Machine-learning estimates, not calculations

According to surrogate HSE06, Lu replacing a Ge atom next to a F atom at an interstitial site in rutile GeO2 in P42/mnm has a complex binding energy, Lu_Ge(-1) + F_i(-1) → Lu_Ge–F_i(-2) of 0.32 eV. At the ML-estimated r2SCAN level, the interstitial Ni atom in the +2 charge state in WSe2 in P63/mmc (bulk 2H) shows a migration barrier of 1.14 eV. At the ML-estimated HSE06 level, the nearest-neighbour configuration of the Cr-on-C substitution and a single Mg atom replacing C in diamond (C) (remark: shallow levels aren't counted) shows a 0/-1 thermodynamic level (from VBM) of 3.65 eV. At the ML-predicted HSE06 level, a nearest-neighbor pair of calcium at a hafnium site and calcium on the hafnium site in monoclinic HfO2 (remark: shallow levels aren't counted) shows a transition level above valence band (+1/0) of 0.34 eV.